Surrogate-model predictions

crystal  space group  case  method  result
diamond-cubic Ge  Fd-3m  As_Ge-Li_i complex  ML-HSE06  complex binding energy, As_Ge(+1) + Li_i(+1) → As_Ge–Li_i(+2) -0.33 eV
4H-SiC  -  carbon replacing a silicon atom paired with substitutional indium on the silicon sublattice  surrogate HSE06  binding energy with pair and constituents neutral 0.52 eV
wurtzite GaN  P63mc  Sr_Ga substitution next to a N atom at an interstitial site  ML-estimated HSE06  binding energy (positive if they attract) (Sr_Ga(0) + N_i(+2) → Sr_Ga–N_i(+2)) 1.79 eV
alpha-Al2O3  -  F_i defect as a nearest neighbour of Fe substituting for Al  ML-predicted HSE06  equilibrium binding energy at mid-gap 0.4 eV
HfZrO4  Pc  complex of Si on the Hf sublattice and Ge occupying one Hf site at nearest-neighbour separation, an ordered alloy  ML-estimated HSE06  pair binding energy at total charge +1 0.59 eV
β-Ga2O3  -  vacancy of Ga next to interstitial K  surrogate HSE06  pair binding energy for a Fermi level at the conduction band's bottom 2.67 eV
monoclinic ZrO2  P21/c  Ta at a site normally held by Zr paired with Ta substituting for Zr at nearest-neighbour distance  surrogate HSE06  stabilization energy of the pair in Ta_Zr(0) + Ta_Zr(0) → Ta_Zr–Ta_Zr(0) 0.16 eV
HfO2  Pca21  I_O substitutional defect adjacent to As substituting for Hf  ML-estimated HSE06  charge-conserving binding energy for As_Hf(-1) + I_O(+1) → As_Hf–I_O(0) 1.24 eV
diamond  -  As occupying one C site and Mn substituting for C side by side  ML-estimated HSE06  binding energy of the +2 complex -1.38 eV
crystalline InGaZnO4, with Ga and Zn ordered in rows  -  Sc at a site normally held by Zn next to Hf on the Zn sublattice  ML-HSE06  binding energy (positive if they attract) (Fermi level at mid-gap) -0.43 eV
silicon  -  Ti_Si-Be_i complex  ML-predicted HSE06  neutral binding energy 0.44 eV
wurtzite AlN  P63mc  As on the N sublattice adjacent to Sn substituting for Al  ML-HSE06  binding energy (positive if they attract) (As_N(+2) + Sn_Al(+1) → As_N–Sn_Al(+3)) -0.9 eV
β-Si3N4  P63/m  Li_Si-O_N complex  surrogate HSE06  association energy for Li_Si(-3) + O_N(+1) → Li_Si–O_N(-2) 3.49 eV
zinc-blende InP  -  As on In's site next to a vacancy of P  ML-HSE06  binding energy (positive if they attract) (As_In(0) + v_P(+1) → As_In–v_P(+1)) 1.25 eV
cubic BN  -  C_B-Mn_i complex  ML-predicted HSE06  binding energy associated with C_B(0) + Mn_i(0) → C_B–Mn_i(0) 2.85 eV
zinc-blende GaAs  F-43m  complex of Be at a site normally held by Ga and a single Nb atom replacing Ga at nearest-neighbour separation  surrogate HSE06  binding energy (positive if they attract) (between neutral defects) 1.03 eV
α-quartz SiO2  P3221  nearest-neighbour pair of substitutional F on the O site and Li at a site normally held by Si  estimated HSE06  binding energy in the neutral charge state 6.73 eV
HfSiO4  I41/amd  interstitial F as a nearest neighbour of Fe on the Hf sublattice  surrogate HSE06  binding energy of the neutral pair 0.9 eV
rhombohedral LaAlO3  R-3c  vacancy left by a missing La atom directly beside W substituting for La  surrogate HSE06  fixed-charge binding energy for W_La(+1) + v_La(-3) → W_La–v_La(-2) 0.65 eV